Neural-network predictions for known or invented materials

1. chalcopyrite AlCuTe2, Va_Te center: ML-hybrid DFT (HSE06) (remark: further charges may be stable) acceptor ionization energy (0/−) 1.1 eV
2. B4AsP3 (space group Pmn21), C on P's site: ML-hybrid DFT (HSE06) (remark: further charges may be stable) acceptor ionization energy (0/−) 0.1 eV
3. AgAs2Cs4Cu (space group No. 12), Sr_Cs center: ML-r²SCAN+rVV10 with HSE06 band edges (remark: further charges may be stable) acceptor ionization energy (0/−) 1.6 eV
4. CaCd4S5 (space group No. 160), N_S center: ML-r²SCAN with HSE06 band edges (remark: further charges may be stable) acceptor ionization energy (0/−) 0.8 eV